| compound | symmetry | system | method | E_form [eV] |
|---|---|---|---|---|
| monoclinic Nb₂CaO₆ | P2₁/c | neutral calcium vacancy, Ca-rich | ML-r2SCAN | 10.88 |
| monoclinic Be₉TiSi₂N₁₀ | P2₁/c | neutral nitrogen vacancy, N-rich | ML-r2SCAN | 4.34 |
| rhombohedral Zn₉Y₈Ba₃O₁₈F₁₂ | R3 | neutral barium vacancy, Ba-rich | ML-r2SCAN | 8.64 |
| monoclinic Ca₂₂GeSe₆N₁₂ | P2₁ | neutral nitrogen vacancy, N-rich | ML-r2SCAN | 1.90 |